Approximate values from a learned model for real and hypothetical materials (not simulated directly).

- BAlP<sub>2</sub> (#122), beryllium substituting for boron (Be<sub>B</sub>), in the growth that favours it most: ML-r2SCAN with HSE06 band edges (remark: further charges may be stable) energy of formation for net charge 0 with the electron chemical potential at the VBM 1.24 eV
- GdLaO<sub>3</sub> (#62), oxygen self-interstitial (O<sub>i</sub>), in the growth that favours it most: ML-r2SCAN with HSE06 band edges (remark: further charges may be stable) energy of formation for net charge 0 with the electron chemical potential at the VBM 1.89 eV
- LiAsSe<sub>2</sub> (#9), germanium substituting for arsenic (Ge<sub>As</sub>), in the growth that favours it most: ML-r2SCAN with HSE06 band edges (remark: further charges may be stable) energy of formation for net charge 0 with the electron chemical potential at the VBM 0.90 eV
- InS (#58), oxygen substituting for sulfur (O<sub>S</sub>), in the growth that favours it most: ML-r2SCAN with HSE06 band edges (remark: further charges may be stable) energy of formation for net charge 0 with the electron chemical potential at the VBM 0.74 eV
- MgCa<sub>3</sub>Te<sub>4</sub> (#215), hydrogen interstitial defect (H<sub>i</sub>), in the growth that favours it most: ML-r2SCAN+rVV10 with HSE06 band edges (remark: further charges may be stable) energy of formation for net charge 0 with the electron chemical potential at the VBM 2.23 eV
- Ga<sub>2</sub>Te<sub>2</sub>S (#160), sulfur self-interstitial (S<sub>i</sub>), in the growth that favours it most: ML-r2SCAN+rVV10 with HSE06 band edges (remark: further charges may be stable) energy of formation for net charge 0 with the electron chemical potential at the VBM 1.54 eV
- TlLuTe<sub>2</sub> (#166), zirconium substituting for lutetium (Zr<sub>Lu</sub>), in the growth that favours it most: ML-r2SCAN+rVV10 with HSE06 band edges (remark: further charges may be stable) energy of formation for net charge 0 with the electron chemical potential at the VBM 0.46 eV
- krieselite (Al<sub>2</sub>GeO<sub>4</sub>F<sub>2</sub>), silicon substituting for aluminum (Si<sub>Al</sub>), in the growth that favours it most: ML-r2SCAN with HSE06 band edges (remark: further charges may be stable) energy of formation for net charge 0 with the electron chemical potential at the VBM 3.23 eV